Estimates, from a fitted model

# ML-estimated fundamental band gap [eV]; ML-estimated highest phonon frequency [cm-1]; ML-estimated high-frequency dielectric constant
Rb0.15Cs0.85F: 9.5 178 2.19
InCr4Se7.97S0.03: 0.78 306 10.4
rubidium cadmium indium selenide RbCd4In5Se12: 1.7 242 6.1
SrCo2O4: 1.4 691 5.1
yttrium bismuth sulfide Y1.9Bi0.1S3: 2.5 348 6.5
Ga0.92Sb1.08Se0.003: 0.62 230 15.4
IAs2: 1.6 274 10.1
strontium manganese iridium oxide SrMnIrO4: 0.59 684 6.9
La3SbS5Br0.6Cl1.4: 2.6 361 5.8
Sr2Fe0.9215Cu0.0485Te0.89O6: 2.6 766 4.36
copper zinc scandium selenide Cu0.1Zn0.9Sc2Se4 (space group Fd-3m, no. 227): 1.4 286 7.0
La4NCl3O3: 4.4 615 4.19
RbZn2BI2O3: 5.3 1207 2.87
Ba0.97Ca0.03Na2SnS4: 3.2 372 4.36
Fe3MoO7: 2.0 923 5.0
Gd4ZnSeS6: 2.6 341 6.9